In0.3125Ga0.6875As0.5625Sb0.4375/ZnS0.5625Te0.4375 on In0.25Ga0.75As(110) by ML-HSE06 + SOC (remark: this method failed a lab check) → electron barrier from the first layer into the second 0.4 eV
In0.0625Al0.9375As0.3125P0.6875/GaP on Al0.125Ga0.875P(001) by ML-HSE06 + SOC (remark: this method failed a lab check) → electron barrier from the first layer into the second 0.5 eV
junction between Si1−xGex (x = 0.75) and Zn0.5Cd0.5S0.25Se0.75, coherently strained to (001)-oriented Si0.25Ge0.75 by ML-HSE06 + SOC (remark: this method failed a lab check) → electron barrier from the first layer into the second -0.4 eV
junction between In0.3125Ga0.6875As0.25Sb0.75 and In0.25Ga0.75As0.1875Sb0.8125, coherently strained to (110)-oriented InP by ML-HSE06 + SOC (remark: this method failed a lab check) → electron barrier from the first layer into the second 0.0 eV
In0.625Al0.375As0.5625Sb0.4375/AlAs on GaSb(001) by ML-HSE06 + SOC (remark: this method failed a lab check) → electron barrier from the first layer into the second 0.1 eV
junction between InP1−xSbx (x = 0.1875) and InxGa1−xAs (x = 0.8125), coherently strained to (110)-oriented Al0.125Ga0.875Sb by ML-HSE06 + SOC (remark: this method failed a lab check) → electron barrier from the first layer into the second -0.3 eV
junction between Al0.125Ga0.875As0.8125P0.1875 and AlxGa1−xP (x = 0.25), coherently strained to (110)-oriented InP by ML-HSE06 + SOC (remark: this method failed a lab check) → electron barrier from the first layer into the second 0.1 eV
GaSb/Zn0.8125Cd0.1875S0.25Se0.75 on InP(110) by ML-HSE06 + SOC (remark: this method failed a lab check) → electron barrier from the first layer into the second -0.4 eV
junction between InxAl1−xP (x = 0.3125) and In0.375Al0.375Ga0.25As0.5Sb0.5, coherently strained to (001)-oriented In0.1875Al0.8125P by ML-HSE06 + SOC (remark: this method failed a lab check) → electron barrier from the first layer into the second 0.0 eV
junction between InAs and MgS1−xTex (x = 0.4375), coherently strained to (001)-oriented GaAs by ML-HSE06 + SOC (remark: this method failed a lab check) → electron barrier from the first layer into the second 1.1 eV
junction between InAs1−xPx (x = 0.6875) and Al0.625Ga0.375As0.4375Sb0.5625, coherently strained to (001)-oriented InP by ML-HSE06 + SOC (remark: this method failed a lab check) → electron barrier from the first layer into the second 0.9 eV
junction between Ge1−xSnx (x = 0.09375) and InxGa1−xAs (x = 0.3125), coherently strained to (001)-oriented Si0.3125Ge0.6875 by ML-HSE06 + SOC (remark: this method failed a lab check) → electron barrier from the first layer into the second -0.2 eV